# Values estimated by a neural network for real and hypothetical materials

1. a-Hf$_{0.65}$Al$_{0.31}$Nb$_{0.04}$O$_{0.607}$N$_{0.839}$: ML-r2SCAN+rVV10 (remark: a learned potential made the glass) mass density 8.2 g/cm3
2. a-In$_{10}$Ge$_{6}$Te$_{18}$Se$_{66}$: ML-r2SCAN+rVV10 (remark: a learned potential made the glass) formation energy E$_{f}$ -0.1 eV per atom